These calculated values have been blurred a little, so none is exact.

Q: What is the approximate r²SCAN+rVV10 with HSE06 band edges valence band offset of Mo0.75W0.25Se2 with respect to PtSTe for PtSTe on Mo0.75W0.25Se2 (remark: this method failed a lab check: barrier for holes)? A: about -1.46 eV.
Our approximate r²SCAN estimate of the lowest energy found at a separation of 4.6 Å relative to the nearest-neighbor pair (charge state -3) for the Ba_Hf-N_O complex in baddeleyite-type hafnium(IV) oxide is about -0.4 eV.
With the approximate r²SCAN functional, the binding energy (positive means attraction) for V_B^{-} + V_N^{+} → (V_B–V_N)^{0} for a vacancy of B next to a vacancy of N in h-BN (P63/mmc) (remark: v_B can rearrange into a lower defect) works out to about 4.27 eV.
The segregation energy relative to the bulk obtained with approximate HSE06 + SOC for the P_Ge defect with 5 Ti, 1 Ge and 1 Si neighbours in amorphous Ti0.50(Si,Ge)0.50 at its contact with the Si0.5Ge0.5 substrate (site 6, wide sample 4) is -1.3 eV.
Result for Sb on Ge's site next to Si on Ge's site in diamond-cubic Ge (Fd-3m), approximate r²SCAN level, lowest energy found at a separation of 4.71 Å relative to the nearest-neighbor pair (charge state +1): about 0.11 eV.
In approximate PBE0, the binding energy (positive means attraction) for C_Al^{0} + Mg_Al^{-} → (C_Al–Mg_Al)^{-} associated with the C_Al-Mg_Al complex in corundum (aluminum(III) oxide) is about 0.27 eV.
System: substitutional Mn on the Ga or In site at the In0.25Ga0.75N/GaN(0001) heterointerface (at a coverage of 2.85 × 10¹⁴ atoms cm⁻²) (remark: a nearly equal site gives another shift); functional: approximate r²SCAN; change in the band discontinuities ΔEv and ΔEc (In0.25Ga0.75N minus GaN): about 0.1 eV.
Within the approximate r²SCAN approximation, the metastable E(2+/+) - E_VBM for the Nb_Hf-S_O complex in monoclinic hafnium(IV) oxide (remark: a level of Nb_Hf–S_O may be missing) takes the value 0.53 eV.
Property: E(3-/4-) - E_VBM; system: the Ca_Ga-V_Ga complex in GaN (gallium mononitride) (remark: Ca_Ga–v_Ga(-4) may not be converged; Ca_Ga–v_Ga can rearrange into a lower defect); approximate r²SCAN value: about 2.32 eV.
